a (101)-oriented AmLa2O2 surface in I4/mmm was studied in ML-r2SCAN, where its surface energy equals 0.80 J/m2.

A vacancy on the S sublattice (v_S) in V4MgS8 in P-1 (at the allowed chemical potentials that minimize its formation energy) was studied in ML-r2SCAN with HSE06 band edges (remark: further charges may be stable), where its formation energy with Fermi level in mid gap equals 0.97 eV.